Rb2PbW3O12 in R-3m
functional: ML-DD-RSH-CAM with spin-orbit coupling
predicted band gap: 4.5 eV